# Learned estimates of DFT results for possibly hypothetical materials

Formula & Functional & Remark & Work of separation [J/m²] \\
\hline
Sn(100)/MgAl2O4(001) (spinel structure) interface & ML-r²SCAN+rVV10 & this method failed a lab check & 0.41 \\
Ta(110) on BaO(001) (rock salt structure) & ML-r²SCAN+rVV10 & this method failed a lab check & 1.45 \\
La(111)/Li3PO4(110) (lithiophosphate structure) interface & ML-r²SCAN+rVV10 & this method failed a lab check & 0.66 \\
Re(0001) on NaTaO3(001) (orthorhombic perovskite structure) & ML-r²SCAN+rVV10 & this method failed a lab check & 1.41 \\